Estimated by a model fitted to DFT

At the ML-r2SCAN+rVV10 level, Pmmn TaNi3(100) on Pnma SrCaGe(100) (remark: this method failed a lab check: work of separation) shows an interface separation energy of 1.66 J/m².

At the ML-r2SCAN+rVV10 level, F-43m NbFeSb(110) on R-3c TeO3(11-20) shows an interface separation energy of 4.15 J/m².

At the ML-r2SCAN+rVV10 level, the CuPd(110)/Si-terminated Ti3SiC2(0001) interface (remark: this method has passed no lab check, and failed one on pairs that react) shows a work of interfacial separation per unit area of 4.07 J/m².

According to ML-r2SCAN+rVV10, Pa-3 CuS2(100) on Fm-3m NaI(100) (remark: this method failed a lab check: work of separation) has an interface separation energy of 0.22 J/m².

At the ML-r2SCAN+rVV10 level, Fm-3m CeO2(110) on P21/m HfSe3(001) shows an interface separation energy of 0.5 J/m².

At the ML-r2SCAN+rVV10 level, Pmmn Cu3Al(021) on I4/mcm TlInSe2(110) (remark: this method failed a lab check: work of separation) shows an interface separation energy of 1.33 J/m².

According to ML-r2SCAN+rVV10, Fm-3m Co2FeAl(110) on C2/m Sr2Ru3O10(10-1) has an interface separation energy of 3.21 J/m².

At the ML-r2SCAN+rVV10 level, Cmcm ScGe(010) on R-3m As(0001) shows an interface separation energy of 1.06 J/m².